Surrogate-model predictions

Formula; System; Functional; Binding energy (positive if they attract) (Al_Hf(0) + Sr_Hf(0) → Al_Hf–Sr_Hf(0)) [eV]
monoclinic hafnia; strontium–aluminum defect pair (Sr_Hf–Al_Hf); ML-hybrid DFT (HSE06); 1.73